Properties predicted by machine learning (not simulated directly):

ML-DFT-r2SCAN run on NaCuAl2Te4 in I-4 finished: mean lattice thermal conductivity with one isotope of each element at 300 K by the Boltzmann equation in r2SCAN = 1.9 W/(m K)
ML-r2SCAN with HSE06's shift run on Si₂₂.₂Hf₇.₄Ba₅.₆O₆₄.₈ glass (remark: a learned potential made the glass; this method failed a lab check) finished: estimated Tauc gap = 6.3 eV
ML-DFT-PBEsol run on Hf₂In₂N in P-3m1 finished: phonon-limited resistivity at 300 K = 20 μΩ cm
ML-DFT-r2SCAN run on W in Im-3m, dilute Zr solute finished: heat of solution from its element = 0.1 eV